Machine-learning estimates, not calculations

We ran ML-estimated r2SCAN+rVV10 on the Zr (0001)–B-terminated aluminium diboride-type NbB2 (0001) interface (remark: this method has passed no lab check, and failed one on pairs that react) and found that its reversible work per unit area to separate the interface into two free surfaces is 7.1 J/m^2.
We ran ML-estimated r2SCAN+rVV10 on I-4m2 KGa3(112) on F-43m SiC(100) and found that its work per unit area to separate the interface into two free surfaces is 3.1 J/m^2.